Rough figures, taken from calculations and perturbed at random

Crystal	Symmetry	Case	Method	Remark	Result
zinc-blende AlAs	-	interstitial Zn carrying total charge 0	approximate r2SCAN	-	migration barrier (in all three dimensions) 0.57 eV
crystalline InGaZnO4, with Ga and Zn ordered in rows	-	O vacancy paired with a Zn vacancy	approximate HSE06	-	defect-pair binding energy for v_O(+2) + v_Zn(-2) → v_O–v_Zn(0) 2.37 eV
monoclinic HfO2	-	complex of Sc replacing a Hf atom and an extra, interstitial Li atom	approximate HSE06	some electrons of Sc_Hf–Li_i(-1) may be the host's own	defect-pair binding energy for Sc_Hf(-1) + Li_i(0) → Sc_Hf–Li_i(-1) 0.63 eV
bixbyite In2O3	Ia-3	nearest-neighbor pair of a vacant O site and substitutional Mg on the In sublattice	approximate HSE06	-	binding energy for E_F pinned at mid-gap 0.65 eV
GeO2	-	Zr(Ge) diffusing via V(Ge) with charge -4, rutile	approximate r2SCAN	-	long-range migration barrier (along [1 1 0]) 3.42 eV
SnO	P4/nmm	migration of interstitial Al, tetragonal, charge +3	approximate r2SCAN	The lowest form's or the saddle's largest moves, in the smaller cell and then in HSE06, add up to over 0.8 Å, so HSE06's value is less sure	migration enthalpy (within the (0 0 1) plane) 1.77 eV
monoclinic ZrO2	-	niobium replacing a zirconium atom beside lanthanum at a zirconium site	approximate HSE06	-	transition level above valence band (0/-1) 3.79 eV
wurtzite GaN	P63mc	As on N's site next to As on N's site	approximate HSE06	-	binding energy (positive if they attract) (As_N(0) + As_N(0) → As_N–As_N(0)) -0.13 eV
tetragonal SrTiO3	-	interstitial Pt atom, q = +2	approximate r2SCAN	-	long-range migration barrier (in all three dimensions) 3.6 eV
2H-MoS2	-	Se on S's site next to a vacancy of Mo	approximate HSE06	-	energy gain upon Se_S(0) + v_Mo(-2) → Se_S–v_Mo(-2) 0.29 eV
zinc-blende SiGe	-	complex of a single Ge vacancy and the H interstitial at nearest-neighbour separation, an ordered alloy	approximate HSE06	v_Ge–H_i(0) can rearrange into a lower defect; v_Ge(-1) can rearrange into a lower defect	complex binding energy for total charge 0 1.99 eV
rutile SnO2	-	F_O substitution paired with Ga replacing a Sn atom	approximate HSE06	-	charge-conserving binding energy for F_O(+1) + Ga_Sn(-1) → F_O–Ga_Sn(0) 1.06 eV
alpha-Al2O3	R-3c	nearest-neighbor pair of a vacant Al site and Ca replacing an Al atom	approximate HSE06	Ca_Al–v_Al(0) can rearrange into a lower defect; Ca_Al–v_Al(-1) can rearrange into a lower defect; Ca_Al–v_Al can rearrange into a lower defect	thermodynamic charge transition level (0/-1) from the valence band 1.74 eV
wurtzite AlN	-	complex of O in place of one N atom and Zr replacing an Al atom	approximate HSE06	-	binding energy of the complex formed via O_N(+1) + Zr_Al(+1) → O_N–Zr_Al(+2) -0.79 eV
fluorite CaF2	-	complex of O at a site normally held by F and F at an interstitial site at nearest-neighbour separation	approximate HSE06	O_F–F_i(-2) is lower with its parts further apart	-1/-2 ionization level above the VBM 5.49 eV
sinoite (Si2N2O)	-	Al at a Si site beside an Al atom occupying a Si site	approximate HSE06	-	charge-neutral pair binding energy -0.17 eV
diamond (C)	-	beryllium atom occupying a carbon site paired with a vacant carbon site	approximate HSE06	Be_C–v_C(-3) may not be converged	association energy for Be_C(-2) + v_C(-1) → Be_C–v_C(-3) 1.64 eV
zinc-blende GaAs	-	H_i defect with Se substituting for As as its nearest neighbour	approximate HSE06	-	binding energy (Fermi level at the valence band's top) -0.5 eV
α-quartz SiO2	P3221	1NN complex of N substituting for O with P at a site normally held by Si	approximate HSE06	-	binding energy (positive if they attract) (Fermi level at mid-gap) 2.06 eV
4H-SiC	-	gallium replacing a silicon atom paired with a vacant silicon site	approximate HSE06	Ga_Si–v_Si(+1) can rearrange into a lower defect; Ga_Si–v_Si(0) can rearrange into a lower defect; Ga_Si–v_Si can rearrange into a lower defect; at or just beyond a band edge in HSE06	E(+1/0) − E_VBM -0.3 eV
Ga2O3	-	F_O bound to a nearest-neighbour O vacancy in charge state +1, β-phase	approximate HSE06	-	hopping barrier for long-range diffusion (along [0 1 0]) 3.72 eV
β-Si3N4	-	Si on the N sublattice in the first coordination shell of one O atom in an interstitial position	approximate HSE06	Si_N–O_i(+1) can rearrange into a lower defect; the host may rearrange around Si_N–O_i(+1); Si_N–O_i can rearrange into a lower defect	+1/-1 level relative to the VBM 2.56 eV
HfZrO4	Pc	C_O-W_Hf complex, an ordered alloy	approximate HSE06	-	fixed-charge binding energy (q = -2) 0.65 eV
zinc-blende ZnS	-	vacancy on the S site next to a missing S atom	approximate HSE06	-	transition level for +2/0 relative to the VBM 1.48 eV
WS2	-	Ti_int in the +2 charge state, bulk 2H, unpaired electrons: 2	approximate HSE06	r2SCAN's barrier changed by -0.15 eV from the smaller supercell to the larger, so it may not be converged in the cell's size	kinetic barrier to long-range diffusion (within the (0 0 1) plane) 0.83 eV
zinc-blende GaP	F-43m	nearest-neighbour pair of a vacancy on the P sublattice and one Zn atom in place of a host Ga atom	approximate HSE06	v_P can rearrange into a lower defect	neutral-state association energy 2.51 eV
diamond cubic Si	Fd-3m	antimony atom occupying a silicon site beside sulfur at a silicon site	approximate HSE06	-	binding energy (positive if they attract) (S_Si(0) + Sb_Si(+1) → S_Si–Sb_Si(+1)) 0.97 eV
CuAu-I ordered InGaAs2	P-4m2	single Sn atom replacing In immediately neighbouring Si substituting for Ga, an ordered alloy	approximate HSE06	-	binding energy (positive if they attract) (between neutral defects) -0.3 eV
wurtzite ZnO	-	missing Zn atom beside a Mg atom occupying a Zn site	approximate HSE06	-	binding energy (positive if they attract) (Mg_Zn(0) + v_Zn(0) → Mg_Zn–v_Zn(0)) -0.44 eV
bulk hexagonal BN	-	Al on B's site next to C on B's site	approximate HSE06	-	energy lowering upon pairing, Al_B(0) + C_B(0) → Al_B–C_B(0) 0.32 eV
zircon-type HfSiO4	-	F on the O sublattice directly beside Y occupying one Hf site	approximate HSE06	-	neutral complex dissociation energy 6.56 eV
Ir	-	Re_Ir–V_Ir complex, fcc	approximate r2SCAN	-	hopping barrier for long-range diffusion (in all three dimensions) 3.51 eV